tetragonal Fe4Ti15Ir (#123) by ML-r2SCAN → predicted band-gap energy 0.00 eV
In0.125Al0.8125Ga0.0625Sb/Al0.125Ga0.875Sb on AlAs0.375Sb0.625(001) by ML-HSE06 + spin-orbit coupling (remark: this method failed a lab check) → CBO (second layer − the first layer) -0.03 eV
non-crystalline Y0.43La0.43Si0.14O1.142N0.285 by ML-r2SCAN+rVV10 (remark: a learned potential made the glass) → elastic modulus 89 GPa
monoclinic Zn2MnTc2O8 (#15), interstitial zinc diffusion, ion charge: 2, path: the easiest by ML-r2SCAN+U on a learned potential's paths → migration energy barrier 0.44 eV
MgCaSiO4 (P21/m), (001) surface, from the bulk band edges by ML-HSE06 → valence band maximum below the vacuum level 5.98 eV
monoclinic CsKTl2O4 (#4) by ML-G0W0 with spin-orbit coupling → predicted band-gap energy 2.40 eV
non-crystalline 29Ga2O3-32.3ZnO-28.4GeO2-10.3WO3 (mol%) by ML-r2SCAN with HSE06's shift (remark: a learned potential made the glass; this method failed a lab check) → predicted Tauc optical gap 3.81 eV
monoclinic BaGeSiS4 (#11), substitutional potassium impurity at the barium site by ML-HSE06 (remark: further charges may be stable) → acceptor ionization energy (1-/0) 0.55 eV